Predictions of a model fitted to DFT for real and hypothetical materials (not calculations):

## Ca(SCN)2 in C2/c, Li on Ca's site
ML-r2SCAN with HSE06 band edges results
remark: further charges may be stable
(0/-1) level relative to the valence band maximum: 1.1 eV